Surrogate-model predictions for real and hypothetical materials

With ML-DFT (r2SCAN), we obtain for ordered ZnIn0.5Ga0.5Ni4 [I41/amd] a cohesive energy of 3.91 eV/atom. With ML-DFT (r2SCAN), we obtain for CrBi4Ru2C6O8 [P42/mnm] a log moment slope with log volume of 0.33. With ML-r2SCAN+rVV10, we obtain for Sr7In4As9 [Pmmn] a longitudinal sound speed of 4.04 km/s. Calculations on B12H22Tb2O23 [P1] with ML-hybrid DFT (HSE06) (remark: 4f levels left out) yield a predicted least direct gap of 6.90 eV.